Machine-learning estimates, not calculations

| crystal | theory | remark | interfacial work of separation [J/m^2] |
|---|---|---|---|
| film of Ni<sub>3</sub>Si(111) on Mg<sub>2</sub>PN<sub>3</sub>(100) | surrogate r2SCAN+rVV10 | this method failed a lab check: work of separation | 1.46 |